Compound; Symmetry; System; Functional; Surface energy [J/m²]
Zr2Ir2Zn; Immm; (121) surface plane; ML-r²SCAN; 1.7